The (011̄2) surface of Na₂BaGe₄B₁₄N₁₄ in P3 was studied in ML-r2SCAN meta-GGA, where its γ_surf equals 1.66 J m-2.
Within ML-r2SCAN meta-GGA, the (100) surface of RuMo₃ in Im3̄m is found to have a γ_surf of 3.02 J m-2.